VN3Sb2Br2 [P-1]
functional: ML-r2SCAN+SOC
spin-splitting energy ΔE (CB): 0.0 meV